formula, space group, case, method, remark, result
HfZr₂Si₃, Immm, (1 3 0) surface, ML-r2SCAN, -, E_vac − EF 4.23 eV
ScPt5P, P4/mmm, -, ML-PBEsol + SOC, -, bulk resistivity at room temperature 19.0 uOhm cm
Ba₃WBi₂O₉, P6₃/m, (10-14) surface, ML-r2SCAN, -, surface energy σ 0.51 J m-2
HfCo₂Sb₂Mo₄N, Pnma, -, ML-r2SCAN, -, predicted Eg 0.00 eV
hexagonal PbI₂ (0001) [4H polytype]/hexagonal BaAgSb (0001) interface, -, -, ML-r2SCAN+rVV10 with HSE06 band edges, -, barrier height for holes going from the film to the substrate -2.86 eV
SI₄, P2₁2₁2₁, -, ML-r2SCAN+rVV10, -, me* 1.94 m0
ordered Sn₀.₇₅Si₁.₂₅S₃, P2₁, (1 0 -2) surface, ML-r2SCAN, -, valence band maximum below the vacuum level 5.93 eV
amorphous Cu44Ta41Al15 oxynitride with 30% N, -, -, ML-r2SCAN+rVV10, a learned potential made the glass, density 7.09 g cm⁻³
BaCaMgSe₅, I422, -, ML-r2SCAN+rVV10, -, B0 41.0 GPa
antimony tribromide, Pnma, -, ML-HSE06, -, optical permittivity ε_opt 4.28
a-Si₅₅Te₃₅Ge₆S₄, -, -, an ML model of a learned potential, -, density 3.94 g cm⁻³
Cs₂Rb₅O₂Cl₃, I4/mmm, -, ML-r2SCANh, -, εs 9.9